Surrogate-model predictions

* Ni3Se2(01-12)/KYS2(10-14): ML-r2SCAN+rVV10 (remark: this method failed a lab check: work of separation) work of separation 0.4 J/m²
* Ga(010) coating on HfC(110): ML-r2SCAN+rVV10 (remark: this method has passed no lab check, and failed one on pairs that react) work of separation 3.1 J/m²
* XeF3(11-1)/BaSnO3(100): ML-r2SCAN+rVV10 work of separation 0.7 J/m²
* P-421c Pd4Se(100) on Fd-3m Si(100): ML-r2SCAN+rVV10 (remark: this method failed a lab check: work of separation) work of separation 3.9 J/m²
* LaSn3(110)/ScPd3(111): ML-r2SCAN+rVV10 work of separation 2.4 J/m²
* Hf3AlN(001)/Pm(0001): ML-r2SCAN+rVV10 work of separation 2.6 J/m²
* ScPt3(111)/SrTl(111): ML-r2SCAN+rVV10 work of separation 2.7 J/m²
* Tl2PtCl6(100)/TlInTe2(110): ML-r2SCAN+rVV10 work of separation 0.3 J/m²
* Fm-3m PaN(100) on P-31c Ti3O(10-10): ML-r2SCAN+rVV10 work of separation 3.8 J/m²
* FePd(101)/Ni(100): ML-r2SCAN+rVV10 work of separation 3.5 J/m²
* cubic PbTiO3(110)/BaWO4(001): ML-r2SCAN+rVV10 work of separation 0.7 J/m²
* Ce(111) on ZnF2(110) (rutile structure): ML-r2SCAN+rVV10 (remark: this method failed a lab check: a work of adhesion's change between two substrates) work of separation 1.6 J/m²
* CaO2(001)/Y6WO12(01-12): ML-r2SCAN+rVV10 work of separation 1 J/m²
* ferroelectric orthorhombic ZrO2(100)/Y3TaO7(010): ML-r2SCAN+rVV10 work of separation 2 J/m²
* Cmcm CrB(111) on I4/mmm Mn2Au(110): ML-r2SCAN+rVV10 work of separation 3.3 J/m²
* Ni(100)/Ag3PS4(010): ML-r2SCAN+rVV10 (remark: this method failed a lab check: work of separation) work of separation 2.1 J/m²
* Ag(111) coating on WSi-terminated W5Si3(110): ML-r2SCAN+rVV10 (remark: this method has passed no lab check, and failed one on pairs that react) work of separation 2.8 J/m²
* MoP(10-11)/Rh2O3(010): ML-r2SCAN+rVV10 (remark: this method failed a lab check: work of separation) work of separation 3.3 J/m²
* Pm-3m MgPd(110) on Fmmm Cs2P3(001): ML-r2SCAN+rVV10 (remark: this method failed a lab check: work of separation) work of separation 0.3 J/m²
* La(111) coating on CeO2(111): ML-r2SCAN+rVV10 (remark: this method failed a lab check: a work of adhesion's change between two substrates) work of separation 2.5 J/m²
* AlInAs2(100) [zincblende (110)]/trigonal SiO2(10-11): ML-r2SCAN+rVV10 work of separation 1.5 J/m²
* P6/mmm BaAg5(10-10) on Fm-3m TmN(100): ML-r2SCAN+rVV10 (remark: this method failed a lab check: work of separation) work of separation 1 J/m²
* Ni(110)/SnSe(100) [Pnma]: ML-r2SCAN+rVV10 (remark: this method failed a lab check: work of separation) work of separation 2.1 J/m²
* CsS(010)/HgI2(001): ML-r2SCAN+rVV10 work of separation 0.3 J/m²